amorphous Si68Hf26Sr6 oxynitride with 25% N was studied in ML-r²SCAN (remark: a learned potential made the glass), where its static dielectric constant equals 8.6.
Within ML-r²SCAN, amorphous (TiO$_{2}$)$_{0.65}$(GeO$_{2}$)$_{0.3}$(WO$_{3}$)$_{0.05}$ (remark: a learned potential made the glass) is found to have a static dielectric constant of 17.4.
amorphous (SiO$_{2}$)$_{0.675}$(K$_{2}$O)$_{0.192}$(Al$_{2}$O$_{3}$)$_{0.086}$(B$_{2}$O$_{3}$)$_{0.046}$ was studied in ML-r²SCAN (remark: a learned potential made the glass), where its static dielectric constant equals 5.58.
amorphous Ga$_{28}$Sb$_{27}$Te$_{45}$ (at.%) was studied in ML-r²SCAN (remark: a learned potential made the glass), where its static dielectric constant equals 25.5.
amorphous Ta74W16Ti10 oxide was studied in ML-r²SCAN (remark: a learned potential made the glass), where its static dielectric constant equals 18.6.
Within ML-r²SCAN, amorphous Ge$_{57}$Sb$_{29}$S$_{14}$ (at.%) (remark: a learned potential made the glass) is found to have a static dielectric constant of 29.4.
Within ML-r²SCAN, amorphous Sn47S33Ga20 oxide (remark: a learned potential made the glass) is found to have a static dielectric constant of 9.8.
Within ML-r²SCAN, amorphous (Lu$_{2}$O$_{3}$)$_{0.299}$(GeO$_{2}$)$_{0.558}$(ZnO)$_{0.143}$ (remark: a learned potential made the glass) is found to have a static dielectric constant of 12.2.
amorphous Si55Co28Mg17 oxide was studied in ML-r²SCAN (remark: a learned potential made the glass), where its static dielectric constant equals 6.58.
Within ML-r²SCAN, amorphous (SrO)$_{0.725}$(P$_{2}$O$_{5}$)$_{0.17}$(SiO$_{2}$)$_{0.105}$ (remark: a learned potential made the glass) is found to have a static dielectric constant of 10.1.
Within ML-r²SCAN, non-crystalline In0.7Mg0.19Zn0.11O1.35 (remark: a learned potential made the glass) is found to have a static dielectric constant of 14.8.
Within ML-r²SCAN, amorphous Mg$_{37}$Si$_{9}$Te$_{16}$Se$_{38}$ (at.%) (remark: a learned potential made the glass) is found to have a static dielectric constant of 11.4.